Estimates, from a fitted model

ML-estimated band-gap energy [eV]:
Al1 B2 Br1 O4, 6.68
H2 O2 Sr1 Te1 Zn1, 2.95
Pr3MoCl3O6, 3.05
Cs2Mg0.85B0.15F5, 5.99
Ba2 O5 S1, 5.49
Ta2Zn0.94Mg0.06O6, 4.11
monoclinic Y2Si1.98Ge0.02O7 (C2/m, #12), 7.05
Ge1 O2 Pb1, 1.89
HgH4C6O2N4, 3.27
V1.7CoH4P0.3O8, 2.22
F3 P1 Pb1, 4.09
Ag3Sn4PSe7S, 1.37
LuV6Se8, 0.25
Cs0.79Rb0.21SnI3, 1.34
B1 Ca2 Cl2 O3 Rb1, 6.84
Li1 Rb2 Sb1, 1.23
Cd1 Ga2 S3 Se1, 3.14
AgBi(InSe3)2, 1.05
Ba1 Cu2 Ge1 O4, 2.40
MgPbO3, 2.64
In32 Ir6 O21, 1.05
K2Be3Te4, 2.87
Cl2 K1 La1 O3 Zn2, 4.91
InP0.71Sb0.29, 0.84
F3 La3 O6 W1, 3.94
Cl2 Lu3 O11 Y5, 5.58
Ag3 Cr3 Ga2 S9, 1.72
Lu0.53Yb0.47VO4, 3.64
Bi6 O27 W5 Zn3, 3.19
Al0.6In0.4N, 3.23
RbTb0.9La0.1Se2O8, 4.65
Ca4TeV2Se4O19, 3.12